Si (P21), (001) surface by ML-r²SCAN -> ionization potential 4.97 eV
AlCd4PTe4(11-21) surface (P3) by ML-r²SCAN+rVV10 -> ionization potential 5.45 eV